Properties predicted by machine learning for possibly hypothetical materials:

Calculations on PuAlRbCl6 (space group P-31c) with ML-r2SCAN+U+rVV10 yield an estimated band-gap energy (incl. SOC) of 0.34 eV.
Calculations on Bi6CdMg2Ba3K6 (space group P-1) with ML-HSE06 hybrid DFT yield an estimated band-gap energy (incl. SOC) of 0.39 eV.
With ML-HSE06 hybrid DFT, we obtain for SnBe4SrO7 (space group P63mc) an estimated band-gap energy (incl. SOC) of 5.89 eV.
With ML-r2SCAN meta-GGA, we obtain for Sn2Co3Hf2 (space group R3m) an estimated band-gap energy (incl. SOC) of 0.00 eV.
Calculations on TcIn14MgO24 (space group P1) with ML-r2SCAN meta-GGA yield an estimated band-gap energy (incl. SOC) of 0.88 eV.
With ML-HSE06 hybrid DFT, we obtain for CaSr2H2S2 (space group Pnma) an estimated band-gap energy (incl. SOC) of 3.80 eV.
With ML-r2SCAN+rVV10, we obtain for PtRhBa4 (space group C2/m) an estimated band-gap energy (incl. SOC) of 0.00 eV.
Calculations on C10H16P6O6 (space group P21/c) with ML-HSE06 hybrid DFT yield an estimated band-gap energy (incl. SOC) of 5.97 eV.
With ML-HSE06 hybrid DFT, we obtain for CaI2O6 (space group P21) an estimated band-gap energy (incl. SOC) of 5.04 eV.
With ML-r2SCAN+rVV10, we obtain for AgRb4Cl6 (space group P4/mnc) an estimated band-gap energy (incl. SOC) of 0.26 eV.
With ML-HSE06 hybrid DFT, we obtain for Sn5Au3As (space group P2/m) an estimated band-gap energy (incl. SOC) of 0.00 eV.
Calculations on Ca2GeBr6 (space group P21/c) with ML-HSE06 hybrid DFT yield an estimated band-gap energy (incl. SOC) of 4.09 eV.
Calculations on La3Fe9CuNi12Pd3 (space group Fmmm) with ML-r2SCAN meta-GGA yield an estimated band-gap energy (incl. SOC) of 0.00 eV.
Calculations on Pt8YLa3 (space group R3m) with ML-r2SCAN meta-GGA yield an estimated band-gap energy (incl. SOC) of 0.00 eV.
With ML-HSE06 hybrid DFT, we obtain for HfMnSr2O6 (space group Fm-3m) an estimated band-gap energy (incl. SOC) of 3.57 eV.
Calculations on MgTa20In3Fe12Co4 (space group P4/mmm) with ML-r2SCAN meta-GGA yield an estimated band-gap energy (incl. SOC) of 0.00 eV.
Calculations on Bi8In4Zn4Sr3Ba3 (space group Immm) with ML-r2SCAN+rVV10 yield an estimated band-gap energy (incl. SOC) of 0.00 eV.
Calculations on Ir2BaS4 (space group Fd-3m) with ML-HSE06 hybrid DFT yield an estimated band-gap energy (incl. SOC) of 2.09 eV.
Calculations on C5H8Cl3MnNO (space group P21/c) with ML-HSE06 hybrid DFT yield an estimated band-gap energy (incl. SOC) of 3.96 eV.
Calculations on Sr2Be3S2 (space group R-3m) with ML-r2SCAN meta-GGA yield an estimated band-gap energy (incl. SOC) of 0.02 eV.
Calculations on C28H38Br2Cu2N2P2PtS2 (space group P-1) with ML-r2SCAN+rVV10 yield an estimated band-gap energy (incl. SOC) of 2.29 eV.
Calculations on Sc3Y3Ba2O14 (space group Pm) with ML-HSE06 hybrid DFT yield an estimated band-gap energy (incl. SOC) of 4.72 eV.
Calculations on KRbFr2I4 (space group P2/m) with ML-r2SCAN+rVV10 yield an estimated band-gap energy (incl. SOC) of 3.85 eV.
With ML-HSE06 hybrid DFT, we obtain for GeZn35C36N72 (space group I-42m) an estimated band-gap energy (incl. SOC) of 4.02 eV.
Calculations on HfPtRa2O6 (space group P21/c) with ML-HSE06 hybrid DFT yield an estimated band-gap energy (incl. SOC) of 3.33 eV.
Calculations on MgLa2Te4 (space group I-42d) with ML-HSE06 hybrid DFT yield an estimated band-gap energy (incl. SOC) of 1.48 eV.
Calculations on Sn5TeP4 (space group C2/m) with ML-r2SCAN+rVV10 yield an estimated band-gap energy (incl. SOC) of 0.00 eV.
With ML-r2SCAN meta-GGA, we obtain for Au2FeCa9O7 (space group Amm2) an estimated band-gap energy (incl. SOC) of 0.09 eV.
With ML-r2SCAN+rVV10, we obtain for RhGeS3 (space group R-3) an estimated band-gap energy (incl. SOC) of 0.87 eV.
With ML-r2SCAN+rVV10, we obtain for TlKFrCl3 (space group P21/m) an estimated band-gap energy (incl. SOC) of 3.49 eV.
Calculations on ordered MgI0.5Br1.5 (space group P-3m1) with ML-r2SCAN+rVV10 yield an estimated band-gap energy (incl. SOC) of 4.39 eV.
Calculations on KSbO3-type Ru3Bi3O11 with ML-r2SCAN meta-GGA yield an estimated band-gap energy (incl. SOC) of 0.01 eV.